Output of a DFT surrogate for known or invented materials.

ML-r2SCAN+rVV10 run on SbAgSe2 (P4/nmm, #129), (100) slab finished: surface energy σ = 0.38 J m⁻²
ML-r2SCAN+rVV10 run on CsNa7C8O16 (P1, #1) finished: estimated bandgap energy = 3.90 eV
ML-r2SCAN+rVV10 run on amorphous Ge0.12Sb0.56Te0.15Se0.17 (remark: a learned potential made the glass) finished: energy of formation from the elements = 0.03 eV atom⁻¹
ML-r2SCAN run on pyrochlore Ho2Mn2O7, (111) slab, from the bulk band edges (remark: 4f levels left out) finished: IP = 6.33 eV